# Surrogate-model predictions

crystal	space group	method	G-modulus [GPa]
O12 Se11 Sn2 W8	P-3, No. 147	ML-r2SCAN+rVV10	27.3
Al2 Cr3 O8	C2/m, No. 12	ML-r2SCAN+U	98